Estimates for ideal, clean interfaces

ZnF2(100) (P42/mnm) with an InGaSb2(112) (P-4m2) [zincblende (110)] overlayer was studied in ML-estimated r2SCAN+rVV10, where its work of separation equals 0.57 J m-2.

Pm-3m TbHg(111) on R-3m MgAl2Se4(0001) was studied in ML-estimated r2SCAN+rVV10 (remark: this method failed a lab check: work of separation), where its work of separation equals 0.95 J m-2.

Cu3AsS4(110) (Pmn21) with a TbVO4(110) (I41/amd) overlayer was studied in ML-estimated r2SCAN+rVV10, where its work of separation equals 0.45 J m-2.

ScGe(010) (Cmcm) with a CoPt(100) (P4/mmm) overlayer was studied in ML-estimated r2SCAN+rVV10, where its work of separation equals 3.88 J m-2.

TbHg(100) (Pm-3m) with an YNi2(111) (Fd-3m) overlayer was studied in ML-estimated r2SCAN+rVV10, where its work of separation equals 3.08 J m-2.

Within ML-estimated r2SCAN+rVV10, PbSe(111) (Fm-3m) with a Tc(0001) (P63/mmc) overlayer (remark: this method failed a lab check: work of separation) is found to have a work of separation of 1.35 J m-2.

Within ML-estimated r2SCAN+rVV10, Be(0001) on Li2O(111) (antifluorite structure) (remark: this method failed a lab check: a work of adhesion's change between two substrates) is found to have a work of separation of 0.63 J m-2.

Within ML-estimated r2SCAN+rVV10, Ta2C(01-11) (P-3m1) with a Ti2N(210) (P42/mnm) overlayer is found to have a work of separation of 5.1 J m-2.

Within ML-estimated r2SCAN+rVV10, CaMg2Sb2(0001) (P-3m1) with an InSe(0001) (R3m) overlayer is found to have a work of separation of 0.31 J m-2.

Ni2Si(001) (Pnma) with a Cr2AlC(0001) (P63/mmc) overlayer was studied in ML-estimated r2SCAN+rVV10, where its work of separation equals 4.9 J m-2.

Within ML-estimated r2SCAN+rVV10, Ti2GaN(0001) (P63/mmc) with a Tb(10-10) (P63/mmc) overlayer is found to have a work of separation of 2.93 J m-2.

Within ML-estimated r2SCAN+rVV10, I4/mmm In(001) on Fm-3m Cs2SnCl6(100) (remark: this method failed a lab check: work of separation) is found to have a work of separation of 0.17 J m-2.

Within ML-estimated r2SCAN+rVV10, Pm-3m AuZn(100) on I4/mcm Ta2Ni(101) is found to have a work of separation of 3.96 J m-2.

the Ni(111)/TaN-terminated Ta2N(11−21) interface was studied in ML-estimated r2SCAN+rVV10 (remark: this method has passed no lab check, and failed one on pairs that react), where its work of separation equals 4.48 J m-2.

R-3m B6O(0001) on Pnma LaGaO3(110) was studied in ML-estimated r2SCAN+rVV10, where its work of separation equals 3.31 J m-2.

AgScSe2(0001) (P-3m1) with a PtSi(011) (Pnma) overlayer was studied in ML-estimated r2SCAN+rVV10 (remark: this method failed a lab check: work of separation), where its work of separation equals 1.34 J m-2.

BaTiO3(110) (P4mm) with a Cu3TaTe4(110) (P-43m) overlayer was studied in ML-estimated r2SCAN+rVV10, where its work of separation equals 0.72 J m-2.

Within ML-estimated r2SCAN+rVV10, K2Se3(110) (Cmc21) with a ZnS(10-10) (P63mc) overlayer is found to have a work of separation of 0.4 J m-2.

Within ML-estimated r2SCAN+rVV10, F-43m BAs(100) on I4/mmm Na2HgO2(001) is found to have a work of separation of 2.56 J m-2.

Within ML-estimated r2SCAN+rVV10, LiO(0001) (P63/mmc) with a ScPd3(111) (Pm-3m) overlayer (remark: this method failed a lab check: work of separation) is found to have a work of separation of 2.23 J m-2.

Mg(10-10) (P63/mmc) with a Mo2C(111) (Pbcn) overlayer was studied in ML-estimated r2SCAN+rVV10, where its work of separation equals 2.66 J m-2.

Tm2O2S(0001) (P-3m1) with a RuSb2(110) (Pnnm) overlayer was studied in ML-estimated r2SCAN+rVV10, where its work of separation equals 0.66 J m-2.

P4/nmm SrHCl(001) on I-42d AgGaS2(101) was studied in ML-estimated r2SCAN+rVV10, where its work of separation equals 0.25 J m-2.

Within ML-estimated r2SCAN+rVV10, Bi2O2S(110) (Pnnm) with a TiRe(111) (Pm-3m) overlayer (remark: this method failed a lab check: work of separation) is found to have a work of separation of 2.77 J m-2.

ZnAl2O4(110) (Fd-3m) with an AlInP2(112) (P-4m2) [zincblende (110)] overlayer was studied in ML-estimated r2SCAN+rVV10, where its work of separation equals 1.51 J m-2.

the K(110)/Ta2C(01−12) interface was studied in ML-estimated r2SCAN+rVV10 (remark: this method has passed no lab check, and failed one on pairs that react), where its work of separation equals 1.05 J m-2.

CoSn2(101) (I4/mcm) with a Ru4Si3(001) (Pnma) overlayer was studied in ML-estimated r2SCAN+rVV10, where its work of separation equals 2.48 J m-2.

Fm-3m Cu(111) on I4/mmm Ba4As2O(110) was studied in ML-estimated r2SCAN+rVV10 (remark: this method failed a lab check: work of separation), where its work of separation equals 0.9 J m-2.

Within ML-estimated r2SCAN+rVV10, BaTiO3(100) (Amm2) with a Cs2TeBr6(100) (Fm-3m) overlayer is found to have a work of separation of 0.21 J m-2.

ZrN(100) (Fm-3m) with a TaO2(110) (P42/mnm) overlayer was studied in ML-estimated r2SCAN+rVV10, where its work of separation equals 1.56 J m-2.

Within ML-estimated r2SCAN+rVV10, Bi2Te3(0001) (R-3m) with a Bi2Te2S(0001) (R-3m) overlayer is found to have a work of separation of 0.3 J m-2.

Rb2Se(111) (Fm-3m) with a BaBr2(001) (Pnma) overlayer was studied in ML-estimated r2SCAN+rVV10, where its work of separation equals 0.35 J m-2.